Properties predicted by machine learning for known or invented materials (not calculations)

When AlN(0001) contacted by ErPt$_3$ is calculated with ML-r²SCAN with HSE06 band edges (remark: this method failed a lab check; 4f levels left out), the electron barrier is 2.90 eV. When InAs(001) contacted by ScGa$_2$ is calculated with ML-r²SCAN with HSE06 band edges (remark: this method failed a lab check), the electron barrier is -0.56 eV. We ran ML-r²SCAN with HSE06 band edges on ZnO(10-10) contacted by TiIr$_3$ (remark: this method failed a lab check) and found that its electron barrier is -0.13 eV. We ran ML-r²SCAN with HSE06 band edges on SiGe(001) contacted by Sr$_5$Si$_3$ (remark: this method failed a lab check) and found that its electron barrier is 0.63 eV. We ran ML-r²SCAN with HSE06 band edges on ZnSe(001) contacted by Ni$_3$B (remark: this method failed a lab check) and found that its electron barrier is 1.22 eV. When TaPt3 on c-BN(110) is calculated with ML-r²SCAN with HSE06 band edges (remark: this method failed a lab check), the electron barrier is 3.07 eV. When InAlP$_2$(110) contacted by V$_2$Ga$_5$ is calculated with ML-r²SCAN with HSE06 band edges (remark: this method failed a lab check), the electron barrier is 1.05 eV. We ran ML-r²SCAN with HSE06 band edges on 6H-SiC(000-1) contacted by Ta$_2$Co (remark: this method failed a lab check) and found that its electron barrier is 1.25 eV. When HfGe2 on GaN(0001) is calculated with ML-r²SCAN with HSE06 band edges (remark: this method failed a lab check), the electron barrier is 0.43 eV. When AlN(0001) contacted by NbGe$_2$ is calculated with ML-r²SCAN with HSE06 band edges (remark: this method failed a lab check), the electron barrier is 2.59 eV. We ran ML-r²SCAN with HSE06 band edges on Si(111) contacted by TiPt$_8$ (remark: this method failed a lab check) and found that its electron barrier is 0.69 eV. When AlGaN$_2$(0001) contacted by HfC is calculated with ML-r²SCAN with HSE06 band edges (remark: this method failed a lab check), the electron barrier is 2.05 eV. We ran ML-r²SCAN with HSE06 band edges on InGaAs$_2$(110) contacted by ErS (remark: this method failed a lab check; 4f levels left out) and found that its electron barrier is -0.06 eV. We ran ML-r²SCAN with HSE06 band edges on N-terminated diamond(001) contacted by PtGe (remark: this method failed a lab check) and found that its electron barrier is 3.27 eV. We ran ML-r²SCAN with HSE06 band edges on Pt3Zn on 4H-SiC(0001) (remark: this method failed a lab check) and found that its electron barrier is 1.88 eV. We ran ML-r²SCAN with HSE06 band edges on InGaAs$_2$(001) contacted by Hf$_2$Ga (remark: this method failed a lab check) and found that its electron barrier is -0.13 eV. We ran ML-r²SCAN with HSE06 band edges on c-BN(001) contacted by V$_3$Si (remark: this method failed a lab check) and found that its electron barrier is 3.18 eV. We ran ML-r²SCAN with HSE06 band edges on SiGe(001) contacted by Er$_5$Ga$_3$ (remark: this method failed a lab check; 4f levels left out) and found that its electron barrier is 0.29 eV. We ran ML-r²SCAN with HSE06 band edges on AlGaN$_2$(10-10) contacted by PtGe (remark: this method failed a lab check) and found that its electron barrier is 1.98 eV. We ran ML-r²SCAN with HSE06 band edges on In$_2$AsP(001) contacted by IrSn$_2$ (remark: this method failed a lab check) and found that its electron barrier is 0.03 eV. When CdSe(10-10) contacted by ScSn$_2$ is calculated with ML-r²SCAN with HSE06 band edges (remark: this method failed a lab check), the electron barrier is -0.39 eV. When Si(001) contacted by NiP$_3$ is calculated with ML-r²SCAN with HSE06 band edges (remark: this method failed a lab check), the electron barrier is 0.28 eV. When 4H-SiC(0001) contacted by TiRu is calculated with ML-r²SCAN with HSE06 band edges (remark: this method failed a lab check), the electron barrier is 1.34 eV. When H-terminated diamond(001) contacted by LaPt$_5$ is calculated with ML-r²SCAN with HSE06 band edges (remark: this method failed a lab check), the electron barrier is 4.17 eV. When AlGaN$_2$(10-10) contacted by NiGa is calculated with ML-r²SCAN with HSE06 band edges (remark: this method failed a lab check), the electron barrier is 1.95 eV. When MoNi3 on c-BN(001) is calculated with ML-r²SCAN with HSE06 band edges (remark: this method failed a lab check), the electron barrier is 3.51 eV. When ScNiSi on CdTe(001) is calculated with ML-r²SCAN with HSE06 band edges (remark: this method failed a lab check), the electron barrier is 0.34 eV. When Nb3Ga on CdZnTe2(001) is calculated with ML-r²SCAN with HSE06 band edges (remark: this method failed a lab check), the electron barrier is 0.84 eV. We ran ML-r²SCAN with HSE06 band edges on Si(001) contacted by MoN, with interfacial As (remark: this method failed a lab check) and found that its electron barrier is 0.39 eV. When C49-TiSi2 on InAlP2(001) is calculated with ML-r²SCAN with HSE06 band edges (remark: this method failed a lab check), the electron barrier is 1.06 eV. We ran ML-r²SCAN with HSE06 band edges on Ge(111) contacted by GdSi (remark: this method failed a lab check; 4f levels left out) and found that its electron barrier is 0.43 eV. We ran ML-r²SCAN with HSE06 band edges on AlGaN$_2$(10-10) contacted by Ta$_2$Co (remark: this method failed a lab check) and found that its electron barrier is 1.49 eV.